Approximate values: calculated results with some random noise added.

For TiAl (101) on top of NbB (010), the approximate r2SCAN+rVV10 work of separation is 4.1 J m-2.
The approximate HSE06 result for the (0/2−) defect level above the top of the valence band of F on O's site next to interstitial H in HfZrO4 (Pc, an ordered alloy) is 5.53 eV.
Approximate HSE06 E_bind for neutral pair from neutral constituents (positive if bound) for the niobium-fluorine pair (Nb_Ti–F_O) in rutile (titania) (remark: sensitive to the host's soft mode): 0.0 eV.
For the segregation energy per defect of a (21-30) Ru GB with O solute in interstitial void 1, approximate r2SCAN (VASP, on a learned potential's structure, cutoff ev: 450, mesh ang: 32, semicore: True) yields about -2.1 eV.
The short answer is that the approximate r²SCAN segregation energy E_seg from the Si0.5Ge0.5 interior for Mg in place of Ge or Si at the interface of Si0.5Ge0.5 on Si(110) (1.19×10¹⁴ per cm²) (remark: another sort of site lies lower; the alloy is an ordered stand-in) is 0.0 eV.
Property: E(impurity in Si0.5Ge0.5) − E(impurity in Si); system: a substitutional Ga impurity (Ge or Si site) at the Si0.5Ge0.5-on-Si(110) interface (impurity sheet density 1.19×10¹⁴ cm⁻²) (remark: the alloy is an ordered stand-in); approximate r²SCAN value: -0.4 eV.
The value we adopt for the approximate r2SCAN with HSE06 band edges n-type Schottky barrier height of the Pb/c-BN (110) interface (remark: this method failed its lab check) is 1.84 eV.
If you need the segregation energy per defect for a (10-11) grain boundary in Ru with C at interstitial site 3, in a 2-fold supercell, approximate r2SCAN (VASP, on a learned potential's structure, grain ang: 14, mesh ang: 32, relaxed ang: 10) gives -0.15 eV.
For the band offset CBM(MoS2) − CBM(GaSe) for MoS2/GaSe bilayer, the approximate r2SCAN+rVV10 with HSE06 band edges value is -0.82 eV.
Based on approximate HSE06, the E_bind for (B_Si–Zr_Si)^{1+} from B_Si^{1+} + Zr_Si^{0} (positive if bound) for the zirconium-boron pair (Zr_Si–B_Si) in α-quartz silicon dioxide (P3_221) (remark: the host may rearrange around B_Si–Zr_Si(+1)) is estimated at 0.91 eV.
If you need the (0/1−) defect level above the top of the valence band for the vacancy-nitrogen pair (V_Ga–N_P) in cubic gallium(III) phosphide (remark: N_P–v_Ga can rearrange into a lower defect), approximate r²SCAN gives 0.42 eV.
Density functional theory with approximate HSE06 puts the metastable (0/1−) defect level below the bottom of the conduction band for the vacancy-tin pair (V_In–Sn_In) in bixbyite indium sesquioxide (Ia-3) at 1.05 eV.
Checked the approximate r2SCAN with HSE06 band edges n-type Schottky barrier height for the YH2/6H-SiC (000-1) interface (remark: this method failed its lab check) and got 1.8 eV.
System: Al (111) on top of Hf-terminated HfB2 (0001); functional: approximate r2SCAN+rVV10; work of separation: 3.56 J m-2.
With the approximate HSE06 functional, the energy barrier for migration within the (1 0 0) plane for copper hopping between interstitial positions in monoclinic zirconium oxide (P2_1/c, q = +1) works out to 2.09 eV.
At the approximate r²SCAN level, the ΔE_seg (bulk Ge → interface) for Cu as an interstitial at the interface of GaAs on Ge(001) (1.55×10¹⁴ per cm²) (remark: another sort of site lies lower) is about 0.0 eV.
